Surrogate-model predictions

ML-HSE06 run on wurtzite GaN, interstitial Cu beside Mn on the Ga site (remark: shallow levels aren't counted) finished: transition level above valence band (+3/+2) = 0.06 eV
ML-estimated HSE06 run on InGaZnO4 (P2/m), Li on Ga's site next to Nb on In's site, an ordered alloy finished: binding energy evaluated at the valence band's top = -0.01 eV
estimated HSE06 run on monoclinic HfO2, La_Hf substitutional defect as a nearest neighbour of Na on the Hf sublattice finished: binding energy (positive if they attract) (La_Hf(-1) + Na_Hf(0) → La_Hf–Na_Hf(-1)) = 0.88 eV
surrogate HSE06 run on wurtzite AlN, As at an Al site next to Mo on the Al site (remark: shallow levels aren't counted) finished: thermodynamic charge transition level (+5/+4) from the valence band = 0.07 eV
ML-predicted HSE06 run on zinc-blende GaAs, one Y atom in place of a host Ga atom adjacent to a single C atom replacing As finished: binding energy associated with C_As(-1) + Y_Ga(0) → C_As–Y_Ga(-1) = 0.31 eV
ML-estimated HSE06 run on zinc-blende GaP (F-43m), substitutional arsenic on the gallium sublattice next to an O_P substitution finished: Fermi-level-dependent binding energy at mid-gap = 1.6 eV
estimated HSE06 run on 4H-SiC, single Te atom replacing Si as a nearest neighbour of Sc substituting for Si finished: neutral-state association energy = 2.45 eV
ML-estimated HSE06 run on A-La2O3, P-on-O substitution and Si at a site normally held by La side by side finished: binding energy (positive if they attract) (P_O(+5) + Si_La(+1) → P_O–Si_La(+6)) = 1.39 eV
ML-estimated HSE06 run on θ-Al2O3, As on O's site next to Mo on Al's site finished: complex binding energy, As_O(-1) + Mo_Al(-1) → As_O–Mo_Al(-2) = 0.43 eV
ML-predicted HSE06 run on m-ZrO2, nearest-neighbor pair of Mn on the Zr site and an Ag_Zr substitution (remark: shallow levels aren't counted) finished: ε(+1/0) above the valence band maximum = 0.77 eV
ML-HSE06 run on HfSiO4 (I41/amd), interstitial Pd atom in the +4 charge state, zircon-type finished: activation energy for migration = 1.11 eV
surrogate HSE06 run on silicon, nearest-neighbour pair of the Te-on-Si substitution and Ca on the Si sublattice (remark: shallow levels aren't counted) finished: E_C − ε(+1/0) = 0.85 eV
ML-predicted r2SCAN run on ZnTe (F-43m), interstitial Si atoms in charge state -2, zinc-blende finished: migration enthalpy = 0.88 eV
surrogate r2SCAN run on cuprite Cu2O, Pd atom at an interstitial site carrying total charge +3 finished: migration barrier = 0.6 eV
ML-predicted HSE06 run on HfZrO4 (Pc), B on the Hf sublattice immediately neighbouring one Sc atom in place of a host Zr atom, an ordered alloy finished: reaction energy gain for B_Hf(-2) + Sc_Zr(-1) → B_Hf–Sc_Zr(-3) = -0.12 eV
ML-estimated HSE06 run on h-BN (P63/mmc), N_B-Cr_i pair (remark: shallow levels aren't counted) finished: 0/-1 level, VBM-referenced = 5.25 eV
surrogate HSE06 run on BAs, interstitially diffusing Br with charge -1, zinc-blende finished: migration barrier = 1.59 eV
estimated HSE06 run on α-quartz SiO2, empty Si lattice site immediately neighbouring Mg at a site normally held by Si finished: energy released by the reaction Mg_Si(-2) + v_Si(-2) → Mg_Si–v_Si(-4) = -1.12 eV
ML-estimated HSE06 run on cubic diamond (C), nearest-neighbour pair of one Cl atom in an interstitial position and the O_i defect finished: binding energy (positive if they attract) (Cl_i(+1) + O_i(0) → Cl_i–O_i(+1)) = 2.16 eV
ML-predicted HSE06 run on CdTe (F-43m), Hf_Cd bound to a nearest-neighbour Cd vacancy [0], zinc-blende finished: hopping barrier for long-range diffusion = 1.43 eV
surrogate r2SCAN run on CaF2 (Fm-3m), 0 state of Pt on interstitial sites, fluorite-type finished: migration energy = 1 eV
estimated HSE06 run on zinc-blende SiGe (F-43m), nearest-neighbour configuration of the S-on-Ge substitution and Be at an interstitial site, an ordered alloy finished: binding energy for E_F pinned at the conduction band's bottom = 0.93 eV
surrogate HSE06 run on rutile GeO2, Mg_Ge-Ta_Ge complex (remark: shallow levels aren't counted) finished: 0/-1 level, VBM-referenced = 0.81 eV
ML-predicted r2SCAN run on ZrSiO4, Br_O–V_O complex carrying total charge +1, zircon-type finished: rate-limiting migration barrier = 4.03 eV
ML-predicted HSE06 run on bulk 2H-WSe2, Ti on W's site next to Ti on W's site (remark: shallow levels aren't counted) finished: ε(-1/-2) above the valence band maximum = 0.54 eV
ML-predicted HSE06 run on wurtzite ZnO, complex of C in place of one Zn atom and Ga at a Zn site finished: energy lowering upon pairing, C_Zn(+2) + Ga_Zn(+1) → C_Zn–Ga_Zn(+3) = -0.65 eV
ML-estimated HSE06 run on 2H-WS2 (P63/mmc), La-on-W substitution paired with a single Si atom replacing W at nearest-neighbour distance finished: binding energy (positive if they attract) (La_W(-1) + Si_W(-2) → La_W–Si_W(-3)) = -0.28 eV
surrogate r2SCAN run on Sc2O3 (Ia-3), interstitial Cu with charge +1, bixbyite finished: migration enthalpy = 0.78 eV
surrogate HSE06 run on beta-Ga2O3 (C2/m), K_i interstitial beside a chlorine atom at an interstitial site (remark: shallow levels aren't counted) finished: transition level above valence band (+2/+1) = 2.42 eV